Estimated by a model fitted to DFT

ML-estimated HSE06 run on hexagonal GeO2, substitutional Zn on the Ge site and a single N interstitial on neighbouring sites finished: pair binding energy at total charge +3 = 1.4 eV
ML-predicted HSE06 run on β-Ga2O3, substitutional Cd on the Ga site directly beside a single Zr atom replacing Ga finished: charge-conserving binding energy for Cd_Ga(-1) + Zr_Ga(+1) → Cd_Ga–Zr_Ga(0) = 0.54 eV
ML-predicted HSE06 run on bulk 2H-MoS2, nearest-neighbour pair of W at a site normally held by Mo and substitutional Sn on the Mo site finished: binding energy (positive if they attract) (between neutral defects) = -0.16 eV
ML-predicted HSE06 run on 4H-SiC, Mo on Si's site next to Pd on Si's site finished: binding energy (positive if they attract) (Mo_Si(+2) + Pd_Si(0) → Mo_Si–Pd_Si(+2)) = 0.23 eV
surrogate HSE06 run on polar orthorhombic HfO2, 1NN complex of the Ni interstitial with substitutional F on the O site finished: binding energy for F_O(+1) + Ni_i(0) → F_O–Ni_i(+1) = 0.21 eV
ML-HSE06 run on silicon, Mn interstitial beside an extra, interstitial Cl atom finished: binding energy, neutral complex from neutral partners = 1.31 eV
surrogate HSE06 run on α-Al2O3, nitrogen substituting for oxygen beside lithium at an aluminum site finished: energy gain upon Li_Al(-1) + N_O(0) → Li_Al–N_O(-1) = 1.23 eV
ML-estimated HSE06 run on wurtzite GaN, nearest-neighbour configuration of Ni occupying one Ga site and Si at a site normally held by Ga finished: binding energy when E_F lies at the conduction band's bottom = 0.46 eV
ML-estimated HSE06 run on wurtzite AlN (space group P63mc), nearest-neighbour configuration of an interstitial Cr atom and a single Cr interstitial finished: binding energy, neutral complex from neutral partners = 1.34 eV
ML-estimated HSE06 run on hexagonal La2O3 (space group P-3m1), Zn substituting for La as a nearest neighbour of the Na-on-La substitution finished: binding energy for all-neutral constituents = 0.8 eV
ML-estimated HSE06 run on α-quartz SiO2 (space group P3221), extra, interstitial N atom beside Sr in place of one Si atom finished: charge-neutral pair binding energy = 3.71 eV
ML-HSE06 run on β-Si3N4, complex of Zr on the Si sublattice and C on the Si sublattice at nearest-neighbour separation finished: complex binding energy, C_Si(-1) + Zr_Si(0) → C_Si–Zr_Si(-1) = 1.49 eV
surrogate HSE06 run on cubic diamond (C), I replacing a C atom beside substitutional B on the C sublattice finished: binding energy of the complex formed via B_C(-1) + I_C(0) → B_C–I_C(-1) = 0.89 eV
surrogate HSE06 run on Hf0.5Zr0.5O2 in hafnia's polar orthorhombic form, with Hf and Zr in alternate (001) planes, Be on Zr's site next to Ta on Zr's site finished: equilibrium binding energy at mid-gap = 0.57 eV
ML-HSE06 run on monoclinic ZrO2, Si substituting for Zr next to a W_Zr substitution finished: binding energy of the neutral pair = 0.13 eV
estimated HSE06 run on InGaZnO4 (space group P2/m), complex of As occupying one Ga site and Na on the Zn sublattice at nearest-neighbour separation, an ordered alloy finished: pair binding energy at total charge +1 = 0.88 eV